Approximate values: calculated results with some random noise added.

System: Si on Al's site next to a vacancy of O in theta-Al2O3 (C2/m); functional: approximate r2SCAN meta-GGA; metastable ε(2-/3-) − Ev: 4.7 eV.
The metastable ε(1-/2-) − Ev for the silicon-silicon pair (Si_{Y}–Si_{Y}) in cubic Y2O3 (Ia-3, #206) (remark: the host may rearrange around Si_Y–Si_Y(-2)), according to approximate r2SCAN meta-GGA, is 4.56 eV.
The entry for the hydrogen-vacancy pair (H_{i}–V_{Zn}) in cubic ZnS (remark: the host may rearrange around v_Zn–H_i(+1)) records the approximate HSE06 hybrid DFT metastable ε(1+/0) − Ev as 0.25 eV.
The approximate HSE06 hybrid DFT number for the metastable ε(8+/7+) − Ev of the vacancy-carbon pair (V_{O}–C_{O}) in monoclinic ZrO2 (remark: C_O–v_O(+8) is lower with its parts further apart; the host may rearrange around C_O–v_O(+8); C_O–v_O(+8) may not be converged) is about 3.13 eV.
Checked the approximate HSE06 hybrid DFT metastable ε(0/1-) − Ev for the hydrogen-fluorine pair (H_{i}–F_{i}) in monoclinic ZrO2 (P2_1/c, #14) (remark: F_i–H_i can rearrange into a lower defect) and got 5.50 eV.
Entry for the vacancy-silicon pair (V_{Hf}–Si_{Hf}) in polar orthorhombic HfO2 (Pca2_1, #29) (remark: the host may rearrange around Si_Hf–v_Hf(-2)): approximate HSE06 hybrid DFT metastable ε(1-/2-) − Ev = about 1.9 eV.
Based on approximate HSE06 hybrid DFT, the metastable ε(0/1-) − Ev for the magnesium-fluorine pair (Mg_{Hf}–F_{O}) in ordered Hf0.5Zr0.5O2 (Pc, #7, ordered alloy structure) is estimated at 0.9 eV.
The approximate r2SCAN meta-GGA functional places the metastable ε(2+/1+) − Ev for the nitrogen-germanium pair (N_{O}–Ge_{Y}) in cubic Y2O3 at 0.82 eV.
Entry for an interstitial hydrogen atom (H_{i}) in AlN: approximate r2SCAN meta-GGA metastable ε(0/1-) − Ev = about 1.6 eV.
